Ti₁₂MnC₆ (#148) was studied in ML-r2SCAN, where its plasma energy ħω_p equals 1.91 eV.

Y₃AlSn₈Pd₆ (#69) was studied in ML-r2SCAN, where its plasma energy ħω_p equals 3.38 eV.

Within ML-PBEsol, from the Fermi surface, Ga₃Si₂Ag₁₄As₃ (#160) is found to have a ⟨ħω_p⟩ of 3.71 eV.

ScAl₂Zn (#216) was studied in ML-r2SCAN, where its plasma energy ħω_p equals 5.48 eV.

Co₂IrPt₂ (#166) was studied in ML-r2SCAN, where its plasma energy ħω_p equals 5.99 eV.

Within ML-r2SCAN, La₅Fe₅Co₂IrAu₂ (#131) is found to have a plasma energy ħω_p of 2.00 eV.

ZnIn₂Sn (#123) was studied in ML-r2SCAN, where its plasma energy ħω_p equals 9.45 eV.

Mn3YAl (C2/c) was studied in ML-r2SCAN+rVV10, where its plasma energy ħω_p equals 1.53 eV.